Estimates for ideal, clean interfaces

cubic Fe(100) covered by AlB2-type YSi2(11-20); ML-r²SCAN+rVV10; work of interfacial separation: 3.61 J m⁻²
CsCl-type TmTl(110) covered by trigonal Zr5Te6(11-20); ML-r²SCAN+rVV10; work of interfacial separation: 1.59 J m⁻²
I4/mcm Hf2Ge(101) on P21212 Pd7Se4(010); ML-r²SCAN+rVV10; work of interfacial separation: 3.72 J m⁻²
tetragonal ScPO4(110) covered by α-Cr2O3(01-12); ML-r²SCAN+rVV10; work of interfacial separation: 0.99 J m⁻²
bcc Nb(111) covered by hexagonal Tc(10-10); ML-r²SCAN+rVV10; work of interfacial separation: 4.79 J m⁻²
I4/mmm SrGa4(101) on P-6m2 WC(10-11); ML-r²SCAN+rVV10; work of interfacial separation: 2.87 J m⁻²
antiperovskite Ti3InN(100) covered by Pu2C3-type Y2C3(100); ML-r²SCAN+rVV10; work of interfacial separation: 2.98 J m⁻²
bcc Na(110) covered by orthorhombic FeAl6(100); ML-r²SCAN+rVV10; work of interfacial separation: 1.07 J m⁻²